Approximate values from a learned model for known or invented materials.

| compound | symmetry | functional | result |
|---|---|---|---|
| CsBi(CO3)2 | P21, No. 4 | ML-HSE06, on the structure from r²SCAN | electronic permittivity in HSE06 2.87 |
| AmAlO3 | C2/c | ML-hybrid DFT (HSE06) | electronic permittivity 3.75 |
| SiTe2 | Ibam, No. 72 | ML-DFT (r2SCAN) | electronic permittivity by r2SCAN 7.22 |
| V4Nb2O13 | P1, No. 1 | ML-r²SCAN+U and HSE06 | electronic permittivity 5.14 |
| LuBi16Sc15O48 | R3, No. 146 | ML-DFT (r2SCAN) | electronic permittivity by r2SCAN 5.26 |
| C6H9Cl3O3 | P21, No. 4 | ML-DFT (r2SCAN) | electronic permittivity 2.49 |
| Bi(SeO3)Cl | P212121, No. 19 | ML-hybrid DFT (HSE06) | electronic permittivity 4.00 |
| Sr3In3Ge2SbO14 | P321 | ML-DFT (r2SCAN) | electronic permittivity by r2SCAN 3.42 |
| Fe(N3)2 | Fddd | ML-DFT (r2SCAN) | electronic permittivity by r2SCAN 4.25 |
| Li3OBr | Pnma, No. 62 | ML-hybrid DFT (HSE06) | electronic permittivity 2.98 |
| Ca2La2O5 | Cmcm, No. 63 | ML-DFT (r2SCAN) | electronic permittivity 4.03 |
| Cs3La2YTe6 | C2/m, No. 12 | ML-DFT (r2SCAN) | electronic permittivity by r2SCAN 5.60 |